formula; symmetry; theory; estimated bandgap energy [eV]
CdCrTiSe3S; P41; ML-HSE06+D3; 1.15
zinc silicate-IV; -; ML-HSE06 hybrid DFT; 4.66
Nb6VSn2O15; No. 63; ML-HSE06 hybrid DFT; 0.34
K2Ge2Se5; No. 15; ML-HSE06 hybrid DFT; 2.57
MgSb4Se7; No. 164; ML-HSE06 hybrid DFT; 0.49
Fr3NpF7; No. 8; ML-HSE06 hybrid DFT; 4.24
LaCdAsS; R3m; ML-HSE06+D3; 1.66
TeAs8Os4Se3; Pnnm; an ML model of an optimally tuned hybrid with spin-orbit coupling; 0.72